Within ML-DFT (r2SCAN), Cd2 Hf4 Mg1 Si4 Zr2 [No. 122] is found to have a bulk modulus K of 118 GPa.

C3 Ga1 Mo7 Sb1 Sc4 [No. 8] was studied in ML-DFT (r2SCAN), where its bulk modulus K equals 168 GPa.

the nickel palladium hydride Ni₈PdH [No. 139] was studied in ML-DFT (r2SCAN), where its bulk modulus K equals 206 GPa.

LaScMgSn2 [I-4m2] was studied in ML-DFT (r2SCAN), where its bulk modulus K equals 60 GPa.